These calculated values have been blurred a little, so none is exact

Calculations on the N-on-C substitution immediately neighbouring C occupying one Si site in 4H-SiC with approximate HSE06 yield a binding energy of the neutral pair of 1.55 eV.